Surrogate-model predictions for materials that may not exist (not first-principles results).

ML-r²SCAN gives Hf3Tc2Au (space group I-4) a Poisson's ratio ν of 0.319. ML-r²SCAN+U gives FeIr2O6 (space group P42/mnm) a Poisson's ratio ν of 0.325. ML-r²SCAN gives Pd6Au5In (space group Immm) a Poisson's ratio ν of 0.381. ML-r²SCAN predicts that Ca2O3 (space group R-3) has a Poisson's ratio ν of 0.311. ML-r²SCAN gives CuAsSe (space group Pmn21) a Poisson's ratio ν of 0.333. ML-r²SCAN gives Ni4Ag2Pt5RhSe2 (space group P4mm) a Poisson's ratio ν of 0.341. ML-r²SCAN+rVV10 gives CsLa2Na3Se5 (space group Cmcm) a Poisson's ratio ν of 0.261. ML-r²SCAN gives HfTi2Ge (space group Cmcm) a Poisson's ratio ν of 0.261. ML-r²SCAN gives Sc4Zn5Ag2Pd5Pt4 (space group Pmn21) a Poisson's ratio ν of 0.361. ML-r²SCAN predicts that Ti3SnSe (space group Pm-3m) has a Poisson's ratio ν of 0.289. ML-r²SCAN predicts that K4PuMg3Zn4As7 (space group P3) has a Poisson's ratio ν of 0.226. ML-r²SCAN+U gives VRh2O6 (space group P42/mnm) a Poisson's ratio ν of 0.334. ML-r²SCAN predicts that Mg4TaZn3Ni2 (space group P4/nmm) has a Poisson's ratio ν of 0.273. ML-r²SCAN gives CaPtGa5 (space group P4/mmm) a Poisson's ratio ν of 0.274. ML-r²SCAN gives Na5Tm4Si4S16F (space group I-4) a Poisson's ratio ν of 0.335. ML-r²SCAN gives Ca4Sc6WO16 (space group I-43m) a Poisson's ratio ν of 0.326. ML-r²SCAN gives TaPtRhIn (space group Imm2) a Poisson's ratio ν of 0.350. ML-r²SCAN predicts that HfRh8Sb2 (space group Immm) has a Poisson's ratio ν of 0.318. ML-r²SCAN predicts that CrSn2Sb2 (space group Ibam) has a Poisson's ratio ν of 0.267. ML-r²SCAN gives Ag3TeS4 (space group Pmn21) a Poisson's ratio ν of 0.422. ML-r²SCAN gives Ni2Zn2Pt (space group Imma) a Poisson's ratio ν of 0.334. ML-r²SCAN predicts that Ho2Ni2Y (space group Cmmm) has a Poisson's ratio ν of 0.343. ML-r²SCAN predicts that Rh3Sn4 (space group Pnma) has a Poisson's ratio ν of 0.310. ML-r²SCAN gives LiPtIn4 (space group Pmmn) a Poisson's ratio ν of 0.301.